Predictions of a model fitted to DFT for known or invented materials (not first-principles results):

crystal; space group; system; method; remark; result
AgSn5Ga; P4/mmm, tetragonal; -; ML-r²SCAN; -; Debye temperature 119 K
BaSc2Ti3O10; P21/m; at 300 K; ML-r²SCAN; -; frequency below which heat is carried (50%) 62 cm-1
Sc5Sn7; P-62m, hexagonal; -; ML-r²SCAN; -; elastic constant (C11) 118 GPa
Na4Sc3BiO8; R-3m; -; ML-r2SCAN with spin–orbit coupling; -; conduction spin splitting coefficient α 0.000 eV Å
Zn(0001) on BeO(11−20) (wurtzite structure); -; -; ML-r2SCAN+rVV10; this method failed a lab check; work of adhesion (at most twice the metal's surface energy) 0.41 J/m²
cubic Lu2Ti2O7(100)/orthorhombic BeSiN2(010) stack; -; -; ML-r2SCAN+rVV10; -; shortest distance across 1.6 Å
Sr6Cd2Cu5As6O28; P-1, triclinic; -; ML-r²SCAN; -; lead of parallel spins over the best other order -10 meV per magnetic atom
As67Se24Sb9 glass; -; -; ML-r2SCAN+rVV10; a learned potential made the glass; mean coordination 3
Mn5Cr4Co9Se12S8; P-43m, cubic; -; ML-r2SCAN+U and HSE06; -; highest polar longitudinal frequency 384 cm-1
YMn8Si5B; P4/mmm, tetragonal; -; ML-r²SCAN; -; lowest plasmon 19 eV
La5SbSe4; Immm; -; ML-r2SCAN+rVV10; -; formation energy with spin-orbit coupling -2.1 eV/atom
Ag3Pd2Ge4; C2/m; -; ML-r²SCAN; -; resistivity times mean free path along worst axis 19 ×10⁻¹⁶ Ω m²
Y2Ta2SiC; Immm; -; ML-r²SCAN; -; mean sound speed 3.1 km/s
Zn2(OH)3Cl; C2/m; -; ML-r2SCAN+U; -; elastic constant (C44) 18 GPa
MgZn2GaNi; P1, triclinic; -; ML-r²SCAN; -; volume 15 Å³ per atom
BaSr2CaRh; P4/mmm, tetragonal; -; ML-r²SCAN; -; interband ε2 (0.75 eV) 26
CrHRuRh; Pmmm; -; ML-r²SCAN; -; spin polarisation of current 5 %
Ca2In3PdSb4; P-4m2, tetragonal; -; ML-r²SCAN; -; permittivity at 633 nm (ε2) 20
Sr4Nb6In5Cu7Se2; P2/m, monoclinic; -; ML-r²SCAN; -; highest plasma frequency 2.6 eV
Zn3In4Cu22Ru; P4/mmm; -; ML-r²SCAN; -; interband ε2 (2 eV) 10
Gd2ZrO5; Cmcm; -; ML-r2SCAN+U; -; distance to the next conduction band of its spin 0.3 eV
Ba5Sb3Cl; P6_3/mcm, hexagonal; -; ML-r2SCAN+rVV10 shifted to the HSE06 gap; -; birefringence at long wavelengths 0.10
C4H7KO6; Cc, monoclinic; -; ML-r2SCAN+rVV10; -; cohesive energy 4.6 eV/atom
alluaudite-type NaCdIn2(PO4)3; -; -; ML-r2SCAN with spin–orbit coupling; -; conduction spin splitting 0 meV
Ba2PaN3; C2/c, monoclinic; 300 K; ML-r²SCAN; -; median lifetime (heat carriers) 6 ps
Rh8Ti2Al7Sn; P4/nmm, tetragonal; -; ML-r²SCAN; -; net moment 0.00 μB per atom
CuAgPd; P4/nmm; -; ML-r²SCAN; -; interband ε2 (5 eV) 4.6
LiNi4Np3O12; Im-3m, cubic; -; ML-r²SCAN; -; distance to the next conduction band of its spin 0.0 eV
CsAsO3; Pbcm; -; ML-r2SCAN shifted to the HSE06 gap; -; Abbe number 52
In3Te; I-4, tetragonal; neutral vacant In site, at the In-rich extreme; ML-r²SCAN; -; unrelaxed formation energy 0.5 eV
Sr5SnTe6; C2/m, monoclinic; H in an interstitial position, at the chemical potential limit most favorable to the defect; ML-r2SCAN+rVV10 with HSE06 band edges; further charges may be stable; formation energy with Fermi level at valence band top (charge +1) 0.9 eV
ZnTiNb14; Cmmm, orthorhombic; -; ML-r²SCAN; -; interband ε2 (3 eV) 18